Surrogate-model predictions

1. I41/a SrMoO4(101) on I4/mmm Bi2O2Se(112): surrogate r2SCAN+rVV10 work of separation 0.74 J/m²
2. YGe3(010) on Cu3TaSe4(100): surrogate r2SCAN+rVV10 (remark: this method failed a lab check: work of separation) work of separation 1.71 J/m²
3. Pnma FeB(001) on I4/mcm BaTe2(101): surrogate r2SCAN+rVV10 (remark: this method failed a lab check: work of separation) work of separation 1.46 J/m²
4. ZrB2(11-20) on LuIr2(100): surrogate r2SCAN+rVV10 work of separation 4.42 J/m²
5. interface between Al3Sc(111) and Bi2O3(010): surrogate r2SCAN+rVV10 (remark: this method failed a lab check: a work of adhesion's change between two substrates) work of separation 1.2 J/m²
6. ZrTe(10-11) on CuS(0001): surrogate r2SCAN+rVV10 work of separation 2.49 J/m²
7. YIr2(100) on hexagonal MoS2(0001): surrogate r2SCAN+rVV10 (remark: this method failed a lab check: work of separation) work of separation 1.45 J/m²
8. Ni(100) on YSi(010): surrogate r2SCAN+rVV10 work of separation 2.78 J/m²
9. I-42d CuInS2(110) on P-4m2 AlInP2(100) [zincblende (110)]: surrogate r2SCAN+rVV10 work of separation 1.75 J/m²
10. Co2FeSi(100) on LaYO3(100): surrogate r2SCAN+rVV10 (remark: this method failed a lab check: work of separation) work of separation 1.87 J/m²
11. AlSb(110) on ScNiBi(110): surrogate r2SCAN+rVV10 work of separation 1.93 J/m²
12. ZrS2(0001) on BaMg2Bi2(0001): surrogate r2SCAN+rVV10 work of separation 0.5 J/m²
13. Ni3C(01-12) on W2C(010): surrogate r2SCAN+rVV10 work of separation 5.44 J/m²
14. I4/mcm RbN3(112) on I4/mcm SrS2(112): surrogate r2SCAN+rVV10 work of separation 0.9 J/m²
15. Zr3O(10-11) on Sr2TiO4(001): surrogate r2SCAN+rVV10 (remark: this method failed a lab check: work of separation) work of separation 1.47 J/m²
16. Cd(0001) on CdTe(111)A: surrogate r2SCAN+rVV10 (remark: this method failed a lab check: work of separation) work of separation 0.5 J/m²
17. P6/mmm ThIr5(0001) on Fm-3m PtIn2(111): surrogate r2SCAN+rVV10 work of separation 3.09 J/m²
18. Ti3Se4(10-10) on AuZn(100): surrogate r2SCAN+rVV10 work of separation 1.36 J/m²
19. P63/mmc Ru2B3(10-10) on I-42d CdSnAs2(100): surrogate r2SCAN+rVV10 (remark: this method failed a lab check: work of separation) work of separation 1.79 J/m²
20. interface between Sb(0001) and Ta-terminated tungsten carbide-structured TaN(10−12): surrogate r2SCAN+rVV10 (remark: this method has passed no lab check, and failed one on pairs that react) work of separation 2.43 J/m²
21. Ta(100) on InGaAs2(001) [zincblende (100)]: surrogate r2SCAN+rVV10 (remark: this method failed a lab check: work of separation) work of separation 3.09 J/m²
22. Pnma GaO2H(100) on P63/mmc BN(0001): surrogate r2SCAN+rVV10 work of separation 0.27 J/m²
23. LaSF(001) on SrHCl(001): surrogate r2SCAN+rVV10 work of separation 0.92 J/m²
24. I4/mcm Mo5Ge3(101) on F-43m GaSb(110): surrogate r2SCAN+rVV10 (remark: this method failed a lab check: work of separation) work of separation 1.94 J/m²
25. RhSi(100) on Ni3Si(100): surrogate r2SCAN+rVV10 work of separation 5.01 J/m²
26. MoGe2(101) on YOF(0001): surrogate r2SCAN+rVV10 (remark: this method failed a lab check: work of separation) work of separation 0.6 J/m²
27. Fd-3m YPt2(100) on Fd-3m TiW(111) [bcc (111)]: surrogate r2SCAN+rVV10 work of separation 4.32 J/m²
28. P213 PtAl(100) on Fm-3m KCl(100): surrogate r2SCAN+rVV10 (remark: this method failed a lab check: work of separation) work of separation 0.39 J/m²
29. Fm-3m Al(111) on Pnma SnSe(100): surrogate r2SCAN+rVV10 (remark: this method failed a lab check: work of separation) work of separation 0.59 J/m²
30. NaInS2(10-14) on PrAlO3(01-12): surrogate r2SCAN+rVV10 work of separation 0.93 J/m²
31. Cr2AlC(0001) on TbVO4(100): surrogate r2SCAN+rVV10 (remark: this method failed a lab check: work of separation) work of separation 1.88 J/m²
32. WN(0001) on Mg2SiO4(100): surrogate r2SCAN+rVV10 (remark: this method failed a lab check: work of separation) work of separation 1.57 J/m²